compound & symmetry & functional & plasma frequency [eV] \\
\hline
cubic LaNb₆Sn₄ & No. 221 & ML-DFT (r2SCAN) & 2.9 \\